Surrogate-model predictions

Crystal  Functional  Remark  Result
YNi2 (111) on a SiC (110) (F-43m) substrate  ML-estimated r2SCAN+rVV10  this method failed a lab check: work of separation  ideal work of separation (W_sep) 3.71 J m-2
Rh2P (100) on a Co2FeAl (100) substrate  ML-estimated r2SCAN+rVV10  -  ideal work of separation (W_sep) 5.53 J m-2
YbHg (111) on an YbIn (111) substrate  ML-estimated r2SCAN+rVV10  -  ideal work of separation (W_sep) 2.28 J m-2
monoclinic MoO2 (010) on a trigonal GeO2 (10-10) substrate  ML-estimated r2SCAN+rVV10  this method failed a lab check: work of separation  ideal work of separation (W_sep) 2.04 J m-2
Ru (10-11) on a Mo2C (111) substrate  ML-estimated r2SCAN+rVV10  -  ideal work of separation (W_sep) 4.84 J m-2
LuMg (100) on a SrMg (110) substrate  ML-estimated r2SCAN+rVV10  -  ideal work of separation (W_sep) 1.55 J m-2
cubic TaN (100) on a Mo3B2 (100) substrate  ML-estimated r2SCAN+rVV10  -  ideal work of separation (W_sep) 4.98 J m-2
Nb4AlC3 (0001) on an In (110) substrate  ML-estimated r2SCAN+rVV10  -  ideal work of separation (W_sep) 2.91 J m-2
BiTi8O7 (010) on a NbO (100) substrate  ML-estimated r2SCAN+rVV10  -  ideal work of separation (W_sep) 2.84 J m-2
Pt3Sn (111)/Mo-ended Mo3Si (110) interface  ML-estimated r2SCAN+rVV10  this method has passed no lab check, and failed one on pairs that react  separation work 3.96 J m-2
V2AlC (0001) on a Ti3Al (0001) substrate  ML-estimated r2SCAN+rVV10  -  ideal work of separation (W_sep) 5.29 J m-2
LaPt2 (110) on a NiGe (101) substrate  ML-estimated r2SCAN+rVV10  -  ideal work of separation (W_sep) 2.99 J m-2
LuPd (110) on an α-W (110) substrate  ML-estimated r2SCAN+rVV10  -  ideal work of separation (W_sep) 3.55 J m-2
Fm-3m HfC(100) on P-4m2 InGaSb2(100) [zincblende (110)]  ML-estimated r2SCAN+rVV10  this method failed a lab check: work of separation  ideal work of separation (W_sep) 0.96 J m-2
NbC (100) on a monoclinic BiVO4 (010) substrate  ML-estimated r2SCAN+rVV10  this method failed a lab check: work of separation  ideal work of separation (W_sep) 1.25 J m-2
Cmc21 Bi2GeO5(100) on Cmc21 K2Se3(010)  ML-estimated r2SCAN+rVV10  -  ideal work of separation (W_sep) 0.77 J m-2